At the ML-r2SCAN with HSE06 band edges level, Cr on Mg's site in Mg2Si (Fm-3m) (remark: further charges may be stable) shows a (+/0) charge transition level above the VBM of 0.18 eV. At the ML-DFT-r2SCAN level, amorphous Si65Al25Y10 oxide (remark: a learned potential made the glass) shows a predicted gap with tail states of 4.71 eV. At the ML-HSE06 with spin–orbit coupling level, GaAs0.5625P0.4375/Si0.46875Ge0.53125, strained to AlAs0.5625P0.4375 (001) (remark: this method failed a lab check) shows a barrier height for electrons going from GaAs0.5625P0.4375 to Si0.46875Ge0.53125 of -0.38 eV. At the ML-r2SCAN+U level, quadruple perovskite Cu3Fe4LaO12 (remark: without LO-TO splitting) shows an ω_max(Γ) of 601 cm^-1. At the ML-DFT-r2SCAN level, Al4O15Sr6Tm2 (No. 5) shows a modulus of rigidity (G) of 63 GPa. According to ML-r2SCAN+rVV10 with HSE06 band edges, magnesium silicide (110) on cubic lanthanum aluminate (110) has a barrier height for holes going from Mg2Si to LaAlO3 of 4.10 eV. At the ML-DFT-r2SCAN level, CaMoPt3O10 (P-1) shows a lattice contribution to the thermal conductivity at 300 K (directional average, single isotope per element, r2SCAN + BTE) of 13.0 W/(m·K). At the ML-r2SCAN with HSE06 band edges level, Ga on O-terminated diamond(001) (remark: this method failed a lab check) shows an Ec − EF at the interface of 3.70 eV. At the ML-r2SCAN+U level, Ca3Mn2O8 (No. 166) shows a hole effective mass mp* of 4.4 m_e. At the ML-DFT-PBEsol level, AlScTi2 (No. 162) shows a formation energy of -0.19 eV/atom. According to ML-DFT-r2SCAN, Pt4Zr3 (10-10) (No. 148) has a workfunction of 4.02 eV. At the ML-DFT-r2SCAN level, Cu2Pt2S9Ta2 (112) (No. 139) shows a specific surface energy of 0.44 J m-2. At the ML-r2SCAN+rVV10 level, Ge18H12In6O4Zn (C2) shows a predicted bandgap energy of 0.57 eV. According to ML-PBE0, La2O3 (lanthanum oxide) (No. 12) has an electronic dielectric constant of 4.08. At the ML-DFT-r2SCAN level, KCu(SO4)2 (P-1) shows a hole effective mass mp* of 6.2 m_e. According to ML-DFT-r2SCAN, TaW on amorphous Al2O3 (remark: a learned potential made the glass; this method failed a lab check) has an eWF of 3.93 eV.